Estimated by a model fitted to DFT

Task: estimate the ML-estimated r2SCAN+rVV10 result for I41/a AgTcO4(001) on Pca21 HfO2(100).
Answer: work of separation 1.78 J/m2

Task: estimate the ML-estimated r2SCAN+rVV10 result for R-3c Ni3C(10-14) on I4/mmm In(001).
Answer: work of separation 3.12 J/m2